# Values estimated by a neural network (not simulated directly)

[ML-r2SCAN meta-GGA] Ga3Ge8K (space group P2_1/m, No. 11), (001) surface: adsorption energy of OH calculated with the r²SCAN functional = -0.5 eV
[ML-r2SCAN meta-GGA] largely disordered Sr3Nb on amorphous HfO2 with 7 O/nm² between them (remark: a learned potential made the glass): work of separation W_sep without relaxation = 3.0 J/m^2
[ML-r2SCAN meta-GGA] Co3W/a-SiO2 (remark: a learned potential made the glass; this method failed a lab check): EWF = 4.3 eV
[ML-r2SCAN with hybrid band edges] a-Ti0.8Ta0.2O1.53N0.38 on a monolayer MoS2 substrate (remark: a learned potential made the glass; this method failed a lab check): electron tunneling barrier = 0.4 eV
[ML-r2SCAN+rVV10 with HSE06 band edges] P21/m ZrSe3(001) on F-43m GaAs(110): valence band offset (ZrSe3 relative to GaAs) = -0.6 eV
[ML-r2SCAN meta-GGA] BaO5Ti2 (space group Cmce, No. 64): K0 = 128 GPa
[ML-r2SCAN meta-GGA] Ge4MnTi (space group F222, No. 22): estimated band-gap energy = 0.0 eV
[ML-r2SCAN meta-GGA] PdSb2 (space group I4/mcm), (110) surface: Ead of F using r²SCAN = -0.2 eV
[ML-r2SCAN+D3] amorphous Ga35Si11S54 (remark: a learned potential made the glass): ΔEf = -0.6 eV/atom
[ML-r2SCAN, averaged at 300 K] LaO2SSc (space group Pban, No. 50): avg. mh* = 1.1 m_0
[ML-HSE06 hybrid DFT] BiI2KPb2 (space group P-3m1, No. 164): estimated band-gap energy = 0.8 eV
[ML-HSE06 hybrid DFT] Cd3LiMgO6Tl (space group Fdd2, No. 43): estimated band-gap energy = 1.5 eV
[ML-r2SCAN with HSE06 band edges] Bi2ClErO4 (space group P4/mmm, No. 123), P substituting for Cl (P_Cl), Δμ at the growth limit of lowest defect ΔHf (remark: further charges may be stable): E_form (EF at midgap) = 2.6 eV
[ML-PBE0] Al2O3 (space group R-3c, No. 167), Ni substituting for Al (Ni_Al) (remark: further charges may be stable): E(0/−) - E_VBM = 2.3 eV
[an ML model of the study of a defect (r2SCAN, against HSE06's band edges)] Al7N8Y (space group Cm, No. 8), Mn substituting for Al (Mn_Al) (remark: further charges may be stable): E_f(defect) at EF = (EV + EC)/2 for the most favorable chemical potentials = 0.8 eV
[ML-r2SCAN meta-GGA] CrIrSe4 (space group P2_1/c, No. 14): Drude plasma frequency = 1.9 eV
[ML-r2SCAN+rVV10 with HSE06 band edges] P4_2/nmc HfO2(100) grown on Fm-3m BaTe(100): valence band offset (HfO2 relative to BaTe) = -2.8 eV
[an ML model of a dielectric-dependent hybrid+SOC] PbSnO3/Pb0.5Sr0.5SnO3 heterojunction grown on BaHf0.5Sn0.5O3(001) (remark: this method failed a lab check): valence band offset (PbSnO3 relative to Sr0.5Pb0.5SnO3) = 0.1 eV
[ML-r2SCAN+rVV10] CuSb3Zr5 (space group P6_3/mcm, No. 193), (11-22) surface: surface energy σ = 1.7 J/m^2
[ML-RPBE] Sc5SiTe4 (space group I4/m, No. 87), (001) surface: E_ads of OH (RPBE) = -1.1 eV
[ML-HSE06+SOC] Cd0.6875Zn0.3125Se/In0.625Al0.375As0.4375P0.5625 heterojunction grown on GaAs(001) (remark: this method failed a lab check): conduction band offset (In0.625Al0.375As0.4375P0.5625 relative to Zn0.3125Cd0.6875Se) = 0.7 eV
[ML-r2SCAN+rVV10] Cl2CuH4Mn4N2 (space group Cm, No. 8): average electron effective mass = 2.0 m_0
[ML-r2SCANh] Ba8MoO40W15 (space group Pm, No. 6): ΔEf = -2.5 eV/atom
[ML-r2SCAN+rVV10 with HSE06 band edges] P3_121 GeO2(10-10) covered by Fm-3m Pt(110) (remark: this method failed a lab check): n-type Schottky barrier = 2.4 eV
[ML-r2SCAN with HSE06's shift] amorphous Nb21Te60S19 (remark: a learned potential made the glass; this method failed a lab check): estimated band gap energy by the Tauc method = 0.9 eV
[ML-r2SCAN meta-GGA] Ni2Al3Si (space group P-4m2), (100) surface: surface energy σ = 1.8 J/m^2
[ML-r2SCAN+rVV10 with HSE06 band edges] Pt(001) coating on BaO(110): n-type Schottky barrier = 1.3 eV
[ML-r2SCAN+rVV10] SrAg2(CO3)2 (space group P-3): ΔEf = -1.6 eV/atom
[ML-r2SCAN with HSE06's shift] amorphous (SiO2)0.83(SrO)0.1(ZnO)0.07 (remark: a learned potential made the glass; this method failed a lab check): estimated band gap energy by the Tauc method = 6.2 eV
[ML-HSE06 hybrid DFT] NNa3 (space group P6_3/m, No. 176): estimated band-gap energy = 0.4 eV
[ML-HSE06+SOC] Ge0.21875Si0.78125/Al0.5Ga0.5As0.5P0.5 heterojunction grown on Si0.5Ge0.5(001) (remark: this method failed a lab check): valence band offset (Si0.78125Ge0.21875 relative to Al0.5Ga0.5As0.5P0.5) = 0.4 eV
[ML-r2SCAN meta-GGA] ZrNi on Cd2SeTe(110): interface energy per unit area = 0.1 J/m^2